Surrogate-model predictions

Crystal  Symmetry  System  Functional  Remark  Result
low quartz (SiO₂)  -  complex formed by a hafnium substitutional on silicon and interstitial iron  ML-HSE06  -  pair binding energy (Hf_Si× + Feᵢ• → (Hf_Si-Feᵢ)•, positive means attraction) 0.23 eV
cubic Sc₂O₃  #206  complex formed by a rhenium substitutional on scandium and a zirconium substitutional on scandium  ML-HSE06  shallow levels aren't counted  trap level E_t − E_v (+3/+4) 1.14 eV
hexagonal La₂O₃  #164  complex formed by a carbon substitutional on oxygen and a silicon substitutional on lanthanum  surrogate HSE06  -  pair binding energy (C_O•••••• + Si_La• → (C_O-Si_La)•••••••, positive means attraction) 0.93 eV
Si-I  -  complex formed by a substitutional boron dopant and a substitutional potassium dopant  ML-predicted HSE06  -  pair binding energy (B_Si′ + K_Si′ → (B_Si-K_Si)′′, positive means attraction) 0.54 eV
romarchite (SnO)  -  complex formed by a gallium substitutional on tin and a phosphorus substitutional on tin  ML-estimated HSE06  -  pair binding energy (Ga_Sn′ + P_Sn• → (Ga_Sn-P_Sn)×, positive means attraction) 0.38 eV
4H-SiC  P63mc  B on Si's site next to Co on C's site  ML-estimated HSE06  -  pair binding energy (E_F at the CBM, positive means attraction) 0.44 eV
m-HfO₂  -  complex formed by interstitial hydrogen and interstitial manganese  estimated HSE06  shallow levels aren't counted  trap level E_t − E_v (-1/0) 4.32 eV
α-quartz GeO₂  -  complex formed by interstitial nitrogen and interstitial sodium  surrogate HSE06  -  pair binding energy (Nᵢ× + Naᵢ• → (Nᵢ-Naᵢ)•, positive means attraction) 0.58 eV
hexagonal BN  -  complex formed by a fluorine substitutional on nitrogen and a gallium substitutional on boron  estimated HSE06  shallow levels aren't counted  trap level E_t − E_v (-2/-1) 5.34 eV
tetragonal SrTiO₃  -  complex formed by interstitial titanium and interstitial vanadium  estimated HSE06  -  pair binding energy (Tiᵢ••• + vanadiumᵢ× → (Tiᵢ-vanadiumᵢ)•••, positive means attraction) 0.47 eV
beta-Si₃N₄  #176  complex formed by interstitial beryllium and interstitial oxygen  ML-estimated HSE06  shallow levels aren't counted  trap level E_t − E_v (-2/0) 4.86 eV
Rh  Fm-3m  K migration by the vacancy mechanism, fcc, on Rh's site, paired with a vacancy of Rh  ML-predicted r2SCAN  -  migration barrier 2.18 eV